- ZrTi2Te4 (C2/m): ML-r2SCAN+rVV10 estimated band gap Eg 0.0 eV
- trigonal La2Sm4Co3O15 (lanthanum samarium cobalt oxide) (No. 157): ML-r2SCAN+U (remark: 4f levels left out) estimated band gap Eg 1.0 eV
- MgWN2 (P63/mmc): ML-DFT (PBEsol) estimated band gap Eg 0.9 eV
- monoclinic Pt15Ru2Cu9Nb5Sc4 (No. 10): ML-r2SCAN meta-GGA estimated band gap Eg 0.0 eV
- tetragonal Tl2CaSnTe4 (thallium calcium tin telluride) (No. 125): ML-r2SCAN+rVV10 estimated band gap Eg 0.3 eV
- triclinic In5Al10Sb9P6 (No. 2): ML-r2SCAN+rVV10 estimated band gap Eg 1.0 eV
- BaLa4As4S (P3): ML-r2SCAN meta-GGA estimated band gap Eg 0.5 eV
- trigonal PbZn2F6 (lead zinc fluoride) (No. 162): ML-r2SCAN meta-GGA estimated band gap Eg 4.6 eV